Output of a DFT surrogate for possibly hypothetical materials (not first-principles results):

ML-r2SCAN with HSE06 band edges run on Ac₂H₄Se [R3̄m, rhombohedral], V_Se center, in the growth environment that most promotes this defect (remark: further charges may be stable) finished: formation energy with Fermi level in mid gap = 0.38 eV
ML-r2SCAN+rVV10 with HSE06 band edges run on KLaSe2 [R-3m], La on K's site, in the growth that favours it most (remark: further charges may be stable) finished: formation energy with Fermi level in mid gap = -1.42 eV